Estimates, from a fitted model

Columns: ML-estimated thermal conductivity [W m⁻¹ K⁻¹]; ML-estimated bulk modulus [GPa]; ML-estimated T_m [K]; ML-estimated enthalpy of formation [eV per atom]
LaScTe3, 0.99 50 1700 -1.6
KBiTe2, 0.78 28 1000 -0.61
LaAg0.28Cu0.12Te2, 0.76 50 1500 -1.4
BaGeS3, 1.07 30 1200 -1.4
AgYZr2O6, 1.67 150 2000 -3.2
BP0.25As0.75, 264 150 2100 -0.29
Nb3Bi5S15, 1.22 36 1200 -0.62
Ni9P2N8O26, 2.69 64 920 -0.9
SnIrSe (space group P21/c, monoclinic), 7.6 130 1600 -0.45
O5Sc2Sr3Te, 2.45 90 2000 -3.3
MgSiN1.88F0.12Yb0.02O0.03, 11.8 160 2100 -1.5
SbGeSe3, 1.03 35 840 -0.29
lithium metathioborate, 9.0 56 1200 -1.0
KAg3S2, 0.470 41 1100 -0.50
AgPSe2 (space group Pnma, orthorhombic), 0.72 35 760 -0.14
ZrCoSeO, 3.94 120 1700 -1.8
Cu3NbS3.74Se0.26, 3.31 44 1400 -0.71
AgAlSiTe4, 1.10 32 1000 -0.33
Ba0.3Sr0.7F2, 3.36 64 1600 -4.2
SnTe5, 4.67 30 710 -0.12
KGd(CrO4)2, 3.00 50 1200 -2.3
VGdB6O13, 4.26 80 1200 -2.8
Cs4Co2S5, 0.96 20 1000 -1.1
SrSiAs2, 3.55 51 1500 -0.73